## CS (Cmc2_1)
ML-rev-vdW-DF2 results
predicted band gap: 1.56 eV

## InW6O6 (P-31m)
ML-DFT-r2SCAN results
predicted band gap: 0.00 eV

## BaCo2(P2O7)2 (P-1)
ML-r2SCAN+U results
predicted band gap: 1.58 eV

## CaLa2Rh (P6_3/mmc)
ML-DFT-r2SCAN results
predicted band gap: 0.00 eV

## Cs2CdPoTe4 (I-42m)
ML-DFT-r2SCAN results
predicted band gap: 1.12 eV

## Si7H14N2O4 (P-1)
ML-r2SCAN+rVV10 results
predicted band gap: 5.55 eV

## Ca2NiC4 (Ibam)
ML-r2SCANh results
predicted band gap: 0.98 eV

## ZnIn8Pd3Au4 (Cmc21)
ML-DFT-r2SCAN results
predicted band gap: 0.00 eV

## NaHf4Ta2N9 (P-1)
ML-DFT-r2SCAN results
predicted band gap: 1.79 eV

## La3Ti15Ni2Sb7 (C2/c)
ML-r2SCAN+rVV10 results
predicted band gap: 0.00 eV

## Pr3Al6Co2Ni4Ag3 (R-3m)
ML-DFT-r2SCAN results
remark: 4f levels left out
predicted band gap: 0.00 eV

## RbBeAsO4 (Pna21)
ML-DFT-r2SCAN results
predicted band gap: 4.85 eV

## Nb5Co (C2/m)
ML-DFT-r2SCAN results
predicted band gap: 0.00 eV

## Mg8Si14Te2Ru21Rh3 (R3m)
ML-DFT-r2SCAN results
predicted band gap: 0.00 eV

## BaLuYPd2Se (I-4m2)
ML-r2SCAN+rVV10 results
predicted band gap: 0.00 eV

## CrAg9Sn2 (P4/mmm)
ML-DFT-r2SCAN results
predicted band gap: 0.00 eV

## Ti6AlAu (I4/mmm)
ML-DFT-r2SCAN results
predicted band gap: 0.00 eV

## Mg3AlPt12 (C2/m)
ML-DFT-r2SCAN results
predicted band gap: 0.00 eV

## Ce4Sn3N2 (I4/mmm)
ML-DFT-r2SCAN results
predicted band gap: 0.00 eV

## Zn5I4F6 (Cc)
ML-r2SCAN+rVV10 results
predicted band gap: 2.83 eV

## Li3GaBi2 (Ibam)
ML-r2SCAN+rVV10 results
predicted band gap: 0.00 eV

## LiScCuAl (F-43m)
ML-DFT-r2SCAN results
predicted band gap: 0.00 eV

## La4GaNTe (Cmcm)
ML-r2SCAN+rVV10 results
predicted band gap: 0.00 eV

## NaAlCr2S4 (P2_1/m)
ML-r2SCAN+U results
predicted band gap: 0.47 eV